a-Ti0.6Pr0.4O1.8 deposited on 4H-SiC was studied in ML-r2SCAN with hybrid band edges (remark: a learned potential made the glass; this method failed a lab check; 4f levels left out), where its CBO (Ti0.6Pr0.4O1.8 relative to 4H-SiC) equals -0.17 eV.

Within ML-r2SCAN+rVV10, amorphous Ga21In17Se62 (remark: a learned potential made the glass) is found to have a formation energy of -0.58 eV per atom.